# Predictions of a model fitted to DFT (not calculations)

Task: estimate the ML-r²SCAN with HSE06 band edges result for GaN(000-1) covered by YB<sub>2</sub> (remark: this method failed a lab check).
Answer: electron barrier -0.28 eV

Task: estimate the ML-r²SCAN with HSE06 band edges result for InAlAs<sub>2</sub>(001) covered by CaBi<sub>2</sub> (remark: this method failed a lab check).
Answer: electron barrier 0.38 eV

Task: estimate the ML-r²SCAN with HSE06 band edges result for Ge(111) covered by YGa<sub>6</sub> (remark: this method failed a lab check).
Answer: electron barrier 0.41 eV

Task: estimate the ML-r²SCAN with HSE06 band edges result for Si(110) covered by HfPd<sub>3</sub>, with interfacial Pt (remark: this method failed a lab check).
Answer: electron barrier 0.66 eV

Q: What does ML-r²SCAN with HSE06 band edges give for O-terminated diamond(001) covered by ZrZn<sub>2</sub> (remark: this method failed a lab check)?
A: The electron barrier is 3.24 eV.

Q: What does ML-r²SCAN with HSE06 band edges give for LaB6 on AlGaN2(10-10) (remark: this method failed a lab check)?
A: The electron barrier is 1.59 eV.

Q: What does ML-r²SCAN with HSE06 band edges give for AlGaN<sub>2</sub>(000-1) covered by HfRh<sub>3</sub> (remark: this method failed a lab check)?
A: The electron barrier is 2.02 eV.

Q: What does ML-r²SCAN with HSE06 band edges give for β-Ga<sub>2</sub>O<sub>3</sub>(001) covered by ScNi<sub>2</sub> (remark: this method failed a lab check)?
A: The electron barrier is -0.03 eV.

Task: estimate the ML-r²SCAN with HSE06 band edges result for c-BN(001) covered by LaSi (remark: this method failed a lab check).
Answer: electron barrier 3.35 eV

Q: What does ML-r²SCAN with HSE06 band edges give for AlN(000-1) covered by TiFe (remark: this method failed a lab check)?
A: The electron barrier is 2.31 eV.

Task: estimate the ML-r²SCAN with HSE06 band edges result for AlGaAs<sub>2</sub>(001) covered by Zr<sub>2</sub>Si (remark: this method failed a lab check).
Answer: electron barrier 0.80 eV

Q: What does ML-r²SCAN with HSE06 band edges give for Ni5Ga3 on 6H-SiC(0001) (remark: this method failed a lab check)?
A: The electron barrier is 1.12 eV.

Task: estimate the ML-r²SCAN with HSE06 band edges result for AlGaN<sub>2</sub>(000-1) covered by YSi (remark: this method failed a lab check).
Answer: electron barrier 1.85 eV

Q: What does ML-r²SCAN with HSE06 band edges give for SiGe(110) covered by ScGa<sub>2</sub> (remark: this method failed a lab check)?
A: The electron barrier is 0.53 eV.

Q: What does ML-r²SCAN with HSE06 band edges give for GaN(000-1) covered by ZrRu<sub>2</sub> (remark: this method failed a lab check)?
A: The electron barrier is 0.57 eV.

Q: What does ML-r²SCAN with HSE06 band edges give for InP(110) covered by ScSe (remark: this method failed a lab check)?
A: The electron barrier is 0.28 eV.

Q: What does ML-r²SCAN with HSE06 band edges give for RhBi2 on InGaP2(001) (remark: this method failed a lab check)?
A: The electron barrier is 0.96 eV.

Task: estimate the ML-r²SCAN with HSE06 band edges result for Ge(111) covered by TiRu (remark: this method failed a lab check).
Answer: electron barrier 0.50 eV

Task: estimate the ML-r²SCAN with HSE06 band edges result for TaIr on Ge(111) (remark: this method failed a lab check).
Answer: electron barrier 0.58 eV

Q: What does ML-r²SCAN with HSE06 band edges give for Si(001) covered by CoSn<sub>2</sub> (remark: this method failed a lab check)?
A: The electron barrier is 0.60 eV.

Task: estimate the ML-r²SCAN with HSE06 band edges result for BAs(001) covered by WGe<sub>2</sub> (remark: this method failed a lab check).
Answer: electron barrier 1.27 eV

Task: estimate the ML-r²SCAN with HSE06 band edges result for AlGaN<sub>2</sub>(000-1) covered by HfNi<sub>2</sub>Ga (remark: this method failed a lab check).
Answer: electron barrier 2.08 eV

Q: What does ML-r²SCAN with HSE06 band edges give for ZnTe(001) covered by MnSi (remark: this method failed a lab check)?
A: The electron barrier is 1.33 eV.

Task: estimate the ML-r²SCAN with HSE06 band edges result for WIr on ZnO(0001) (remark: this method failed a lab check).
Answer: electron barrier -0.19 eV